Predictions of a model fitted to DFT for materials that may not exist:

When Mg5Mn3PPd6Au12 in No. 25 is calculated with ML-r2SCAN (remark: probably metallic, and in good metals electrons carry most of the heat), the minimum lattice thermal conductivity is 0.619 W/(m K).